Estimated by a model fitted to DFT

Crystal; Symmetry; Case; Method; Result
rutile GeO2; P42/mnm; C on O's site next to F on O's site; surrogate HSE06; pairing energy (C(O)^{-1} + F(O)^{+1} -> (C(O)–F(O))^{0}, positive = bound) 0.73 eV
cubic diamond (C); -; Na–vacancy defect pair (Na(i)–V(C)); estimated HSE06; pairing energy (Fermi energy at the valence band edge, positive = bound) 1.81 eV
monoclinic Ga2O3; -; Cu–Cr defect pair (Cu(i)–Cr(i)); ML-estimated HSE06; pairing energy (Cr(i)^{+3} + Cu(i)^{+2} -> (Cr(i)–Cu(i))^{+5}, positive = bound) -1.34 eV
sphalerite ZnSe; -; Cr–Hf defect pair (Cr(i)–Hf(Zn)); ML-HSE06; pairing energy (neutral defects, positive = bound) 0.65 eV
alpha-Al2O3; No. 167; F–C defect pair (F(i)–C(Al)); ML-HSE06; pairing energy (C(Al)^{+1} + F(i)^{0} -> (C(Al)–F(i))^{+1}, positive = bound) 1.33 eV
HfO2; No. 29; Be–B defect pair (Be(Hf)–B(Hf)); estimated HSE06; pairing energy (B(Hf)^{-1} + Be(Hf)^{0} -> (B(Hf)–Be(Hf))^{-1}, positive = bound) 1.26 eV
beta-SiC; -; S–Pd defect pair (S(C)–Pd(Si)); surrogate HSE06; pairing energy (Fermi energy at the conduction band edge, positive = bound) 2.6 eV
InGaZnO4; No. 10; Sn–Na defect pair (Sn(Ga)–Na(Ga)), ordered alloy structure; ML-estimated HSE06; pairing energy (neutral defects, positive = bound) 2.77 eV
zinc-blende GaAs; -; Cr–Al defect pair (Cr(i)–Al(Ga)); ML-estimated HSE06; pairing energy (Fermi energy at the valence band edge, positive = bound) 0.06 eV
HfSiO4; I41/amd; Mg on Si's site next to P on Si's site; ML-HSE06; pairing energy (Mg(Si)^{-2} + P(Si)^{+1} -> (Mg(Si)–P(Si))^{-1}, positive = bound) 0.73 eV
wurtzite AlN; P63mc; Mg on Al's site next to interstitial Be; surrogate HSE06; pairing energy (neutral defects, positive = bound) 3.48 eV
zinc-blende CdTe; No. 216; N–As defect pair (N(i)–As(Te)); ML-HSE06; pairing energy (As(Te)^{+1} + N(i)^{+1} -> (As(Te)–N(i))^{+2}, positive = bound) 0.89 eV
c-In2O3; -; Ni–Cd defect pair (Ni(i)–Cd(In)); surrogate HSE06; pairing energy (Cd(In)^{-1} + Ni(i)^{+2} -> (Cd(In)–Ni(i))^{+1}, positive = bound) 1.28 eV
monoclinic ZrO2; -; P–Ag defect pair (P(Zr)–Ag(Zr)); ML-HSE06; pairing energy (Fermi energy at mid-gap, positive = bound) 1.31 eV
wurtzite ZnO; P63mc; Sr on Zn's site next to Ti on Zn's site; estimated HSE06; pairing energy (Sr(Zn)^{0} + Ti(Zn)^{+2} -> (Sr(Zn)–Ti(Zn))^{+2}, positive = bound) 0.17 eV
zircon (ZrSiO4); -; Sc–Ga defect pair (Sc(Zr)–Ga(O)); ML-HSE06; pairing energy (neutral defects, positive = bound) 3.56 eV